# A fitted model's guesses for known or invented materials

We ran ML-DFT-r2SCAN on Ca6GeSi2 [Immm] and found that its absorptive part ε_2 of the complex permittivity for 633 nm light is 13.8.

We ran ML-DFT-r2SCAN on La15Cu5Si24Sn7Os28 [P-4m2] and found that its absorptive part ε_2 of the complex permittivity for 633 nm light is 15.4.

We ran ML-DFT-r2SCAN on P2PdPtSr [I4/mmm] and found that its absorptive part ε_2 of the complex permittivity for 633 nm light is 13.0.

When BaSb3 [Pmm2] is calculated with ML-r2SCAN+rVV10, the absorptive part ε_2 of the complex permittivity for 633 nm light is 15.9.

When ScHf2Se2 [P4/mbm] is calculated with ML-DFT-r2SCAN, the absorptive part ε_2 of the complex permittivity for 633 nm light is 15.7.

When PtRu5YZr3 [P-6m2] is calculated with ML-DFT-r2SCAN, the absorptive part ε_2 of the complex permittivity for 633 nm light is 26.2.

We ran ML-DFT-r2SCAN on Ir3LaRh3Sc4Sr [P4/mmm] and found that its absorptive part ε_2 of the complex permittivity for 633 nm light is 12.7.

When Al3Ir7Mg10V12 [P4/mmm] is calculated with ML-DFT-r2SCAN, the absorptive part ε_2 of the complex permittivity for 633 nm light is 25.8.

When Sr2Ga3Al [Fmmm] is calculated with ML-DFT-r2SCAN, the absorptive part ε_2 of the complex permittivity for 633 nm light is 10.9.

We ran ML-DFT-r2SCAN on BEuFe3 [Pm-3m] and found that its absorptive part ε_2 of the complex permittivity for 633 nm light is 19.8.

We ran ML-DFT-r2SCAN on Rh3Sn3Ti2 [Pmmm] and found that its absorptive part ε_2 of the complex permittivity for 633 nm light is 24.1.

When PdRh4Sc5 [P4/mmm] is calculated with ML-DFT-r2SCAN, the absorptive part ε_2 of the complex permittivity for 633 nm light is 9.3.